Estimates, from a fitted model

Columns: ML-estimated band gap [electron volts]; ML-estimated Debye temperature [kelvins]; ML-estimated ε_0
hexagonal Ba0.03Hg2.97AsS4Br (P6_3mc) 2.43 159 22
TiNi0.5Co0.5O3 2.26 565 19
Ge3Lu2.85Dy0.15O10.5 5.43 429 10
Li4Mg(SiSe3)2 3.10 259 11
Ca2CdSO6 5.01 401 10
Mg2GaNi2Cl3O13 4.20 413 6.0
Na0.4ScAg0.6O2 3.92 415 13
Cu2ZnSn0.2Si0.8S4 2.52 346 9